Values estimated by a neural network (not simulated directly):

Formula & Method & Remark & Valence band offset E_v(β-Al0.25In0.5Ga1.25O3) − E_v(β-Al0.5In0.5GaO3) [eV] \\
\hline
β-Al0.25In0.5Ga1.25O3/β-In0.5Al0.5GaO3 interface, pseudomorphic on β-Al1.25In0.25Ga0.5O3(−201) & an ML model of a dielectric-dependent hybrid + spin-orbit coupling & this method failed a lab check & -0.04 \\